Task: estimate the ML-r²SCAN+rVV10 with HSE06 band edges result for GaMgSn(110) [F-43m] contacted by cubic Mo(100) (remark: this method failed a lab check).
Answer: electron barrier height 0.5 eV

Q: What does ML-r²SCAN+rVV10 with HSE06 band edges give for cubic Y<sub>3</sub>Al<sub>5</sub>O<sub>12</sub>(110) contacted by cubic RuAl(100) (remark: this method failed a lab check)?
A: The electron barrier height is 2.4 eV.

Task: estimate the ML-r²SCAN+rVV10 with HSE06 band edges result for Pbcn W2C(010) on Fm-3m ThO2(111) (remark: this method failed a lab check).
Answer: electron barrier height 2.0 eV

Q: What does ML-r²SCAN+rVV10 with HSE06 band edges give for P21/m ZrTe3(001) on Fm-3m CaF2(111), fit 2 (remark: this method failed a lab check)?
A: The electron barrier height is 4.9 eV.

Q: What does ML-r²SCAN+rVV10 with HSE06 band edges give for monoclinic Ba<sub>2</sub>Bi<sub>2</sub>O<sub>5</sub>(10-1) contacted by cubic Ag(111) (remark: this method failed a lab check)?
A: The electron barrier height is 0.9 eV.

Task: estimate the ML-r²SCAN+rVV10 with HSE06 band edges result for hexagonal InN(0001)A contacted by orthorhombic Fe<sub>3</sub>Al<sub>2</sub>Si<sub>4</sub>(010) (remark: this method failed a lab check).
Answer: electron barrier height -0.7 eV

Task: estimate the ML-r²SCAN+rVV10 with HSE06 band edges result for hexagonal Sr<sub>3</sub>GaN<sub>3</sub>(0001) contacted by tetragonal In(101) (remark: this method failed a lab check).
Answer: electron barrier height -0.4 eV

Task: estimate the ML-r²SCAN+rVV10 with HSE06 band edges result for cubic Th<sub>3</sub>Sb<sub>4</sub>(110) contacted by hexagonal ScB<sub>2</sub>(11-20) (remark: this method failed a lab check).
Answer: electron barrier height -0.2 eV

Task: estimate the ML-r²SCAN+rVV10 with HSE06 band edges result for Pm-3m SrHg(110) on P63/m Ba4Ta2O9(0001) (remark: this method failed a lab check).
Answer: electron barrier height 1.0 eV

Task: estimate the ML-r²SCAN+rVV10 with HSE06 band edges result for monoclinic Lu<sub>2</sub>Si<sub>2</sub>O<sub>7</sub>(110) contacted by cubic MgAu(100) (remark: this method failed a lab check).
Answer: electron barrier height 1.3 eV

Q: What does ML-r²SCAN+rVV10 with HSE06 band edges give for orthorhombic GeS(001) contacted by cubic MgPd(100) (remark: this method failed a lab check)?
A: The electron barrier height is 1.0 eV.

Task: estimate the ML-r²SCAN+rVV10 with HSE06 band edges result for tetragonal BaWO<sub>4</sub>(101) contacted by hexagonal Hf<sub>5</sub>Al<sub>3</sub>N(10-10) (remark: this method failed a lab check).
Answer: electron barrier height 0.9 eV

Task: estimate the ML-r²SCAN+rVV10 with HSE06 band edges result for Fm-3m Ag(111) on C2/c LaNbO4(010) (remark: this method failed a lab check).
Answer: electron barrier height 1.1 eV

Q: What does ML-r²SCAN+rVV10 with HSE06 band edges give for P4/mmm TiAlN2(001) [rock salt (100)] on Fm-3m KH(100), fit 2 (remark: this method failed a lab check)?
A: The electron barrier height is 0.3 eV.

Q: What does ML-r²SCAN+rVV10 with HSE06 band edges give for cubic CdS(100) contacted by cubic ThN(100) (remark: this method failed a lab check)?
A: The electron barrier height is 0.0 eV.

Q: What does ML-r²SCAN+rVV10 with HSE06 band edges give for orthorhombic GeS(100) contacted by cubic ScPt<sub>3</sub>(111) (remark: this method failed a lab check)?
A: The electron barrier height is 0.7 eV.

Task: estimate the ML-r²SCAN+rVV10 with HSE06 band edges result for cubic CuI(110) contacted by orthorhombic CaAg(010) (remark: this method failed a lab check).
Answer: electron barrier height 1.1 eV

Q: What does ML-r²SCAN+rVV10 with HSE06 band edges give for monoclinic Zn<sub>3</sub>Mo<sub>2</sub>O<sub>9</sub>(001) contacted by monoclinic HfTe<sub>3</sub>(001) (remark: this method failed a lab check)?
A: The electron barrier height is 2.4 eV.

Task: estimate the ML-r²SCAN+rVV10 with HSE06 band edges result for tetragonal Cu<sub>2</sub>ZnGeTe<sub>4</sub>(001) contacted by cubic TiN(100) (remark: this method failed a lab check).
Answer: electron barrier height 0.0 eV

Q: What does ML-r²SCAN+rVV10 with HSE06 band edges give for trigonal HfS<sub>2</sub>(0001) contacted by rhombohedral HgIn(10-14) (remark: this method failed a lab check)?
A: The electron barrier height is 0.2 eV.

Task: estimate the ML-r²SCAN+rVV10 with HSE06 band edges result for tetragonal Ca<sub>4</sub>Bi<sub>2</sub>O(001) contacted by cubic AcH<sub>2</sub>(110) (remark: this method failed a lab check).
Answer: electron barrier height 0.2 eV

Task: estimate the ML-r²SCAN+rVV10 with HSE06 band edges result for rhombohedral Sb<sub>2</sub>Te<sub>3</sub>(0001) contacted by hexagonal HfB<sub>2</sub>(0001) (remark: this method failed a lab check).
Answer: electron barrier height -0.3 eV

Q: What does ML-r²SCAN+rVV10 with HSE06 band edges give for I4/mmm NbGa3(112) on P-4m2 Ga2AsP(100) [zincblende (110)] (remark: this method failed a lab check)?
A: The electron barrier height is 1.0 eV.

Task: estimate the ML-r²SCAN+rVV10 with HSE06 band edges result for rhombohedral InGaZnO<sub>4</sub>(11-20) contacted by cubic Pb(110) (remark: this method failed a lab check).
Answer: electron barrier height 0.1 eV